A machine-learned model estimated all of the following values to approximate the stated functional; they are not calculations or measurements. Some random noise has been added.

With exchange and correlation described by surrogate hybrid DFT (HSE06), the complex binding energy (> 0 is attractive) for neutral defects for a complex of a Co interstitial defect and Al on the Hf site (Co_{i}–Al_{Hf}) in m-hafnia is 5.1 eV.
The surrogate DFT (r2SCAN) result for the segregation energy per dopant atom of the TiAl/Ge(111) heterointerface hosting a single In atom replacing Ge (remark: an idealized interface) is about -1.2 eV.
Surrogate hybrid DFT (HSE06) puts the binding energy (positive if bound) for neutral pair from neutral constituents for Bi on S's site next to C on S's site in zinc-blende ZnS (F-43m) at 1.89 eV.
If surrogate DFT (r2SCAN) is used for the S_i defect at the boundary between Si(111) and a film of YGa (remark: an idealized interface), the resulting interfacial segregation energy (energy at the preferred interface site, taking the semiconductor interior as zero) is -4.77 eV.
With exchange and correlation described by surrogate DFT (r2SCAN), the relaxed work of adhesion for the interface between Pb(001) and TaSi2(11-21) (C40 type) containing 4.3e14 B atoms per square centimetre (remark: not checked against measurements) is about 1.1 J/m2.
For the binding energy for neutral defects (> 0 is attractive) for the (Co$_\text{Ga}$ + Ti$_\text{i}$) complex in InGaZnO$_{4}$ (P2/m, monoclinic, chemically ordered alloy), the surrogate hybrid DFT (HSE06) value is about 2.47 eV.
Going by surrogate DFT (r2SCAN), the interface segregation energy (lowest-energy interface site minus semiconductor bulk site) for the B_Si substitutional defect placed at the a-Al0.6Ti0.4O1.7-on-Si(100) interface (remark: an idealized interface; a learned potential made the glass) should be about -0.5 eV.
Question: For the vacancy–zirconium complex (V_{Te}–Zr_{i}) in zincblende CdTe (F-43m), what is the binding energy (positive if they attract) (between neutral defects) in surrogate hybrid DFT (HSE06)? Answer: 1.74 eV.
Surrogate hybrid DFT (HSE06) predicts the binding energy (positive if they attract) (between neutral defects) for Cr on Ge's site next to interstitial S in zinc-blende SiGe (F-43m, an ordered alloy) to be about 1.52 eV.
Next is the Cd_La-P_Al complex in rhombohedral perovskite lanthanum aluminate, where surrogate hybrid DFT (HSE06) puts the binding energy E_b (neutral defects, positive if bound) at about 4.71 eV.
Question: For a substitutional Br dopant complexed with an interstitial vanadium atom in Si-I, what is the E_bind (neutral defects, positive = bound) in surrogate hybrid DFT (HSE06)? Answer: about 1.5 eV.
